B2O4Zn (Fd-3m) features an ML-estimated a lattice parameter of 9.14 Å.
Property summary for Cs0.6Rb1.4PtCl6 (Fm-3m): ML-estimated in-plane lattice constant, 10.7 Å.